| Crystal | Theory | Remark | Conduction band offset of GaAs0.875Sb0.125 with respect to Zn0.8125Mg0.1875Se [eV] |
|---|---|---|---|
| junction between Zn0.8125Mg0.1875Se and GaAs0.875Sb0.125 grown on InP(001) | ML-HSE06+SOC | this method failed a lab check | -0.42 |